The following values are all machine-learning estimates of the named functional's results, rather than calculations or measurements. Some random noise has been added.

Entry for a substitutional bismuth atom located at the Si(001)/Hf0.6Mg0.4O1.6 boundary (remark: an idealized interface; a learned potential made the glass): surrogate r2SCAN interface segregation energy (referenced to the dopant inside the semiconductor, negative if the best interface site attracts it) = -0.54 eV.
Property: binding energy of the complex (> 0 is attractive) for neutral pair from neutral constituents; system: a vanadium interstitial defect complexed with Si-site Ta in zinc-blende SiGe (F-43m, ordered alloy structure); surrogate HSE06 value: 2.35 eV.
In this work, the solute segregation energy (energy with the dopant at its preferred interface site less that with it in the semiconductor) for titanium at an interstitial site at the interface of Si(001) with an overlayer of Hf (remark: an idealized interface) at the surrogate r2SCAN level is -1.66 eV.
In this work, the pairing energy (neutral defects, positive if bound) for a C_Zn-N_O pair in B4 zinc oxide at the surrogate HSE06 level is 3.5 eV.
For a system consisting of the Mn_i defect at the interface that SiGe(001) forms with Sc (remark: an idealized interface), the surrogate r2SCAN segregation energy (negative when the best interface site is more stable than a site inside the semiconductor) is about -1.5 eV.
In this work, the film-substrate work of separation (including relaxation, with the impurity remaining on the surface where it is more stable) for a layer of CuAu(101) on a substrate of NaF(001) with 2/3 ML of magnesium sandwiched between them (remark: this method failed a lab check: a work of adhesion's change between two substrates) at the surrogate r2SCAN+rVV10 level is about 0.5 J/m^2.
Evaluating the segregation energy for the Bi_Ge substitutional defect in the interfacial region of Y/Ge(111) (remark: an idealized interface) with surrogate r2SCAN gives -1.0 eV.
Applied to a vacancy of O next to F on O's site in alpha-quartz GeO2 (P3121), surrogate HSE06 gives the pairing energy for neutral defects (positive = bound) as 1.10 eV.
Turning to the Sc_i defect at the interface between EuSi2 and Ge(110) (remark: an idealized interface), the surrogate r2SCAN interface segregation energy (lowest-energy interface site minus semiconductor bulk site) amounts to -2.41 eV.
The value we adopt for the surrogate HSE06 E_bind (energy released on pairing) for neutral pair from neutral constituents of the (Mg_Si + Y_Si) complex in HfSiO4 (I4_1/amd) is 0.6 eV.
The entry for the carbon interstitial held at a complex of one vacancy and three In on adjoining lattice sites in elemental silicon (Si) records the surrogate HSE06 incremental binding energy (separate cluster and interstitial minus the combined complex, all neutral) as about 3.5 eV.
